Estimated by a model fitted to DFT

| crystal | symmetry | case | functional | remark | result |
|---|---|---|---|---|---|
| hexagonal germanium dioxide | - | H(i)–H(i) center | surrogate HSE06 | - | E_bind (H(i)^{•} + H(i)^{•} → (H(i)-H(i))^{••}, positive = bound) -0.67 eV |
| gallium arsenide (GaAs) | - | Ga(As)–C(i) center | surrogate HSE06 | - | E_bind (Ga(As)^{•} + C(i)^{•} → (Ga(As)-C(i))^{••}, positive = bound) 1.61 eV |
| bixbyite indium oxide | Ia-3, #206 | Ga(In)–Si(O) center | surrogate HSE06 | shallow levels aren't counted | transition level ε(4+/2+) measured down from the CBM 0.74 eV |
| 4H-silicon carbide | - | Co(C)–Pt(Si) center | surrogate HSE06 | shallow levels aren't counted | transition level ε(2-/3-) measured down from the CBM 0.15 eV |
| theta-alumina | C2/m, #12 | Ca(Al)–Cr(i) center | estimated HSE06 | - | E_bind (Ca(Al)′ + Cr(i)^{×} → (Ca(Al)-Cr(i))′, positive = bound) 0.37 eV |
| silicon (Si) | - | C(i)–Na(i) center | surrogate HSE06 | - | E_bind (p-type limit, EF = Ev, positive = bound) 0.31 eV |
| α-beryllium oxide | - | V(Be)–N(i) center | ML-HSE06 | - | E_bind (V(Be)′′ + N(i)′′′ → (V(Be)-N(i))′′′′′, positive = bound) -1.58 eV |
| β-silicon nitride | P63/m, #176 | Si(N)–Be(i) center | ML-estimated HSE06 | - | E_bind (Si(N)^{•} + Be(i)^{••} → (Si(N)-Be(i))^{•••}, positive = bound) -1.01 eV |
| cubic boron arsenide | - | S(As)–V(B) center | surrogate HSE06 | - | E_bind (S(As)^{•} + V(B)′′ → (S(As)-V(B))′, positive = bound) 2.26 eV |
| gallium antimonide (GaSb) | - | N(Sb)–F(i) center | ML-estimated HSE06 | - | E_bind (N(Sb)^{×} + F(i)′ → (N(Sb)-F(i))′, positive = bound) 0.38 eV |
| h-BN | P63/mmc | Hf on B's site next to interstitial Be | estimated HSE06 | - | E_bind (Hf(B)^{•} + Be(i)^{×} → (Hf(B)-Be(i))^{•}, positive = bound) 2.15 eV |
| aluminum nitride (AlN) | - | Si(Al)–Ni(i) center | ML-estimated HSE06 | shallow levels aren't counted | transition level ε(2+/+) measured from the VBM 1.82 eV |
| quartz (silica) | P3221, #154 | F(i)–Na(i) center | estimated HSE06 | - | E_bind (p-type limit, EF = Ev, positive = bound) -0.63 eV |
| WC-type tantalum nitride | P-6m2, #187 | diffusion of N-site Cu via N vacancies | ML-estimated r2SCAN | - | migration barrier 4.71 eV |
| m-zirconia | - | Ge(Zr)–Si(O) center | ML-predicted HSE06 | - | E_bind (Ge(Zr)^{×} + Si(O)^{••••} → (Ge(Zr)-Si(O))^{••••}, positive = bound) 2.69 eV |
| ZrSiO4 | I41/amd | Ta on Si's site next to interstitial Fe | ML-predicted HSE06 | - | E_bind (Ta(Si)^{•} + Fe(i)^{••} → (Ta(Si)-Fe(i))^{•••}, positive = bound) -0.49 eV |
| beta-gallium oxide | - | Y(Ga)–Cu(i) center | ML-HSE06 | - | E_bind (Y(Ga)^{×} + Cu(i)^{•} → (Y(Ga)-Cu(i))^{•}, positive = bound) 0.15 eV |
| ordered Hf0.5Zr0.5O2 | Pc, #7 | Fe(Zr)–Re(Zr) center, ordered arrangement of the alloy atoms | surrogate HSE06 | - | E_bind (Fe(Zr)′ + Re(Zr)^{•••} → (Fe(Zr)-Re(Zr))^{••}, positive = bound) 0.56 eV |
| cubic scandium oxide | Ia-3, #206 | Zr(Sc)–Cr(i) center | ML-estimated HSE06 | shallow levels aren't counted | transition level ε(-/2-) measured from the VBM 5.64 eV |
| IGZO (InGaZnO4) | P2/m, #10 | Si(Zn)–V(Zn) center, ordered arrangement of the alloy atoms | surrogate HSE06 | - | E_bind (neutral defects, positive = bound) 5.39 eV |
| zincblende Si0.5Ge0.5 | - | Cd(Si)–Sc(Ge) center, ordered arrangement of the alloy atoms | surrogate HSE06 | - | E_bind (neutral defects, positive = bound) 0.66 eV |
| cubic yttrium oxide | Ia-3, #206 | F(i)–Li(i) center | ML-HSE06 | shallow levels aren't counted | transition level ε(+/0) measured from the VBM 0.94 eV |
| germanium (Ge) | - | C diffusing interstitially, charge state -2 | estimated HSE06 | - | migration barrier 0.67 eV |
| 2H-tungsten disulfide | - | V(W)–Cu(i) center | estimated HSE06 | shallow levels aren't counted | transition level ε(2-/3-) measured from the VBM 1.5 eV |
| HfSiO4 | I41/amd | Be on Si's site next to Ta on Si's site | ML-estimated HSE06 | shallow levels aren't counted | transition level ε(+/0) measured from the VBM 1.23 eV |
| cadmium telluride (CdTe) | - | P diffusing interstitially, charge state +1 | surrogate r2SCAN | - | migration barrier 0.6 eV |
| MgO | Fm-3m | O on Mg's site next to S on O's site | ML-HSE06 | - | E_bind (O(Mg)^{×} + S(O)^{×} → (O(Mg)-S(O))^{×}, positive = bound) 2.21 eV |
| zinc oxide (ZnO) | - | I(O)–N(O) center | estimated HSE06 | shallow levels aren't counted | transition level ε(+/0) measured down from the CBM 1.37 eV |
| aluminum arsenide (AlAs) | - | Nb(Al)–V(As) center | estimated HSE06 | shallow levels aren't counted | transition level ε(0/-) measured from the VBM 1.39 eV |
| rocksalt tantalum carbide | Fm-3m, #225 | diffusion of Ta-site Ba via Ta vacancies | ML-estimated r2SCAN | - | migration barrier 5.17 eV |
| TiO2 | P42/mnm | Cu migration by the interstitial mechanism, rutile, charge +3 | ML-predicted r2SCAN | - | migration barrier 0.44 eV |
| zinc-blende InP | F-43m | Ca on In's site next to Re on In's site | ML-predicted HSE06 | shallow levels aren't counted | transition level ε(+/0) measured down from the CBM 0.47 eV |